Surrogate-model predictions for known or invented materials (not calculations):

ML-r²SCAN+rVV10 with HSE06 band edges run on hexagonal MoN(10-10)/cubic C(100) (remark: this method failed a lab check) finished: Schottky barrier Φ_n = 4.2 eV
ML-r2SCAN meta-GGA run on NaMgZrScB5 in R3 finished: shear modulus G = 62 GPa
ML-r2SCAN meta-GGA run on hafnium metal (Hf) in P6_3/mmc, isolated Si impurity finished: enthalpy of dissolution of the solute from its elemental form = -0.6 eV
ML-r²SCAN+rVV10 run on cubic CaSe(100) covered by cubic Pd(111) (remark: this method failed a lab check) finished: interface separation energy = 1.5 J/m2
ML-r²SCAN on a learned potential's paths run on La2Mn12Pt7 in P-6, migration of the platinum vacancy, path: the easiest finished: diffusion energy barrier = 1.5 eV
ML-r2SCAN meta-GGA run on sodium hydrogen phosphoramidate (NaPO3NH3) in P6_3, temperature: 300 finished: average lattice thermal conductivity κ_L at 300 K without isotope scattering (Boltzmann transport equation, r2SCAN) = 3.1 W/m-K
ML-r2SCAN meta-GGA run on Al3Pt in P63/mmc, (0001) surface finished: E_surf = 1.1 J/m2
ML-r²SCAN and HSE06 run on Sc12Al3CrO24 in R-3 finished: static ε_r = 14